Machine-learning estimates (not calculations):

CrSnNbO6 (100) in P4_2nm, No. 102, from the bulk band edges by ML-r2SCAN => ionisation energy 7.6 eV
Cs2Ba3W3Re2O20 (001) in I4/mcm, No. 140, from the bulk band edges by ML-r2SCAN => ionisation energy 5.7 eV
CuCd2GaTe4 (101) in I-42m, No. 121, from the bulk band edges by ML-r²SCAN+rVV10 => ionisation energy 5.0 eV
Ba2MgMoO6 in Fm-3m, (210) surface, from the bulk band edges by ML-r2SCAN => ionisation energy 5.0 eV
Li3H3Se2SO12 in Imm2, (101) surface, from the bulk band edges by ML-HSE06 => ionisation energy 8.7 eV
Rb2Sc2US6 in C2/m, (10-1) surface, from the bulk band edges by ML-r²SCAN+rVV10 => ionisation energy 4.2 eV
ordered AlP0.75As0.25 (210) in P-43m, No. 215, from the bulk band edges by ML-HSE06 => ionisation energy 5.9 eV
AlPO4 in Pnma, (001) surface, from the bulk band edges by ML-HSE06 => ionisation energy 10.0 eV
Mg7SnTe8 (210) in F-43m, No. 216, from the bulk band edges by ML-HSE06 => ionisation energy 5.4 eV
o-lithium tetrahydridoborate (101), from the bulk band edges by ML-r2SCAN => ionisation energy 7.9 eV
Y3InSe6 (110) in Pnnm, No. 58, from the bulk band edges by ML-HSE06 => ionisation energy 6.2 eV
Ba2La2CoU2O12 (01-15) in R-3, No. 148, from the bulk band edges by ML-HSE06 => ionisation energy 6.2 eV
BiSbS4 (10-2) in C2/m, No. 12, from the bulk band edges by ML-HSE06 => ionisation energy 6.3 eV
Ba3BeO4 (11-20) in R-3c, No. 167, from the bulk band edges by ML-r²SCAN+U => ionisation energy 3.0 eV
RaNiP2O7 (100) in P-1, No. 2, from the bulk band edges by ML-r2SCAN => ionisation energy 6.5 eV
BaAu2(SO4)4 (10-1) in C2/m, No. 12, from the bulk band edges by ML-HSE06 => ionisation energy 9.4 eV